Calculated results with some random noise added

Compound & Case & Functional & Transition level above valence band (0/-2) [eV] \\
\hline
monoclinic ZrO2 & La replacing a Zr atom paired with a H_i interstitial & approximate HSE06 & 4.53 \\